Output of a DFT surrogate (not first-principles results).

Crystal & Space group & System & Functional & Remark & Result \\
\hline
amorphous Zn58As33Ga9 oxide & - & - & ML-DFT-r2SCAN & a learned potential made the glass & static dielectric constant 11.2 \\
omega-titanium & - & Si at infinite dilution & ML-DFT-r2SCAN & - & impurity solution energy relative to its pure element -1.32 eV \\
a-MgOxNy (O:N = 71:29) & - & - & ML-r2SCAN+rVV10 & a learned potential made the glass & formation energy per atom -2.02 eV atom⁻¹ \\
junction between GaAs0.125P0.4375Sb0.4375 and AlGaAs (37.5% Al), pseudomorphic on In0.75Al0.25P(001) & - & - & ML-HSE06 + spin-orbit coupling & this method failed a lab check & conduction band offset (Al0.375Ga0.625As relative to GaAs0.125P0.4375Sb0.4375) -0.12 eV \\
SiC2N4(110)/rhombohedral LaAlO3(01-12) stack & - & - & ML-r2SCAN+rVV10 with HSE06 band edges & - & valence band offset (SiC2N4 relative to LaAlO3) -0.47 eV \\
amorphous Fe0.62Ni0.12Si0.06B0.2 alloy & - & - & ML-DFT-r2SCAN & a learned potential made the glass & gravimetric density 7.27 g/cm^3 \\
Hf2InLi & P-6m2 & (0001) surface & ML-r2SCAN+rVV10 & - & E_vac − E_F 3.32 eV \\
TiVO4 & P2/c & - & ML-r2SCAN+U & - & formation energy from the elements -2.88 eV atom⁻¹ \\